At the ML-r2SCAN+D3 level, amorphous As18Si15Se67 (remark: a learned potential made the glass) shows a formation energy of -0.19 eV/atom.
According to ML-r2SCAN+D3, a-As38Se37Te17Ga8 (remark: a learned potential made the glass) has a formation energy of -0.07 eV/atom.
At the ML-r2SCAN+D3 level, a-Si64S27Ga9 (remark: a learned potential made the glass) shows a formation energy of -0.35 eV/atom.
At the ML-r²SCAN level, a-SiO2-MgO-Ta2O5-La2O3 (22.5 mol% MgO, 4.8 mol% Ta2O5 and 2.1 mol% La2O3, balance SiO2) (remark: a learned potential made the glass) shows a formation energy of -2.95 eV/atom.